Estimates for ideal, clean interfaces

Formula & Method & Remark & Work of separation [J/m²] \\
\hline
film of LaSe(100) on TaBO4(110) & ML-predicted r2SCAN+rVV10 & this method failed a lab check: work of separation & 1.17 \\